Estimates from a network trained on simulations for materials that may not exist.

ML-r2SCAN run on SrCu2PtP (Pmmm, No. 47) finished: plasma frequency = 4.29 eV
ML-r2SCAN+rVV10 with HSE06 band edges run on rhombohedral Ti5Al2C3 (0001) contact on cubic CaS (100) (remark: this method failed a lab check) finished: electron barrier = 0.09 eV
ML-r2SCAN+U run on RbZnMnF6 (Imma, No. 74) finished: mean electron mass = 4.8 electron masses
ML-r2SCAN run on YAl2Sn2 (Cmcm, No. 63) finished: estimated band gap = 0.00 eV